Neural-network predictions for materials that may not exist.

ML-r²SCAN gives TiHf on top of amorphous HfO2 (remark: a learned potential made the glass) a unrelaxed work of separation of 4.12 J/m².
ML-r2SCAN+D3 predicts that amorphous Si28Ga10Se62 (remark: a learned potential made the glass) has a formation energy of -0.42 eV/atom.
ML-r²SCAN gives the Al_O + O_Al antisite pair in Zr2Al3CrO10 (R-3m) (charge: 0) an energy to exchange two nearby atoms of 11.19 eV.
ML-r2SCAN with hybrid band edges gives the amorphous Tm0.8Ti0.2O1.6/GaN interface (remark: a learned potential made the glass; this method failed a lab check; 4f levels left out) an electron barrier of 1.39 eV.
ML-r2SCAN+U gives MgMn2V4Zn3O16 (P2_1/c) a shear modulus of 41.9 GPa.
ML-r2SCAN with HSE06 band edges gives ErGa2 on AlGaN2(10-10) (remark: this method failed a lab check; 4f levels left out) an electron barrier of 1.64 eV.
ML-HSE gives the (021) surface plane of Ni3Se4O10Br2 (C2/m) (from the bulk band edges) an ionization potential of 7.14 eV.
ML-r²SCAN predicts that the (011) surface of AgCdInSe3 (C2221) has an ionization potential of 5.81 eV.
ML-r2SCAN+rVV10 gives Na2ICoBi6 (Fm-3m) a formation energy of -0.11 eV per atom.
an ML model of a learned potential gives melt-quenched amorphous silicon aluminum strontium oxide (Si0.43Al0.4Sr0.17O1.63) a density of 2.86 g/cm³.
ML-r²SCAN gives the (001) surface plane of BaAg2SnTe4 (I222) a surface energy of 0.23 J/m².
ML-r2SCAN+D3 gives amorphous Ge23Si15Te62 (remark: a learned potential made the glass) a formation energy of 0.05 eV/atom.
ML-r2SCAN+rVV10 with HSE06 band edges gives YAg(110) on top of SrO(100) (remark: this method failed a lab check) an electron barrier of 0.49 eV.
ML-r²SCAN gives rhenium in aluminum at 700 K a free energy of segregation to grain boundaries of -0.29 eV.
ML-r²SCAN predicts that SrInBi (C2/c) has a bulk modulus of 31.7 GPa.
ML-RPBE gives the (10-10) surface plane of ZnHf4B3 (P6_3/mmc) an adsorption energy of H by RPBE of -1.00 eV.
ML-r2SCAN+rVV10 predicts that amorphous C58B9Si23N10 at 2.854 g/cm³ (remark: a learned potential made the glass) has a formation energy of 0.20 eV/atom.
ML-r²SCAN predicts that Ba3MgS4 (Pm-3m) (remark: without LO-TO splitting) has a highest zone-center phonon frequency of 234 cm⁻¹.
ML-r2SCAN with HSE06 band edges predicts that the Re3B/BP(110) interface (remark: this method failed a lab check) has an electron barrier of 1.21 eV.
ML-r2SCAN+rVV10 gives Y2ScSe4 (Imma) a formation energy of -2.09 eV per atom.
ML-r2SCAN+rVV10 predicts that 1L-WSe2 contacted by Sb(0001) has a unrelaxed work of separation of 0.26 J/m².
ML-r²SCAN gives a neutral Sc vacancy (VSc) in Sc2Ni9Zn (P4/mmm) (Sc-rich) a formation energy of 3.54 eV.
ML-r2SCAN+rVV10 gives K3Bi(10-10) with a Bi2Te3(0001) overlayer (remark: this method failed a lab check) a work of separation of 0.39 J/m².
ML-HSE06 with spin–orbit coupling predicts that GaSb/Zn0.3125Cd0.6875Te on In0.3125Ga0.6875Sb(001) (remark: this method failed a lab check) has an electron barrier from the first layer into the second of 0.33 eV.
ML-HSE06 with spin–orbit coupling predicts that the GaAs0.1875Sb0.8125/In0.875Al0.125P interface, coherently strained to (001)-oriented InP (remark: this method failed a lab check) has a hole barrier from the first layer into the second of 1.16 eV.
ML-r2SCAN+rVV10 predicts that W(110) on orthorhombic perovskite-structured CaSnO3(001) (remark: this method failed a lab check) has a work of separation of 3.27 J/m².
ML-r2SCAN+rVV10 gives BaH2(100) with a BeTe(110) overlayer (remark: this method failed a lab check) a work of separation of 1.14 J/m².
ML-r2SCAN+rVV10 predicts that Ra35Bi2Ru15O21 (P4/mmm) has a predicted band gap of 0.00 eV.
ML-HSE predicts that ScRhI (P-3m1) has a predicted band gap of 0.00 eV.
ML-r²SCAN predicts that LiSrScCl6 (P-31c) (temperature: 300) has a mean lattice thermal conductivity with one isotope of each element at 300 K by the Boltzmann equation in r2SCAN of 0.94 W/(m K).
ML-r²SCAN predicts that glassy silicon lanthanum oxide (La/(Si+La) = 0.07) (remark: a learned potential made the glass) has a formation energy of -2.98 eV/atom.
ML-HSE gives ordered Sr0.6Ca0.4O (P4/nmm) a predicted band gap of 4.64 eV.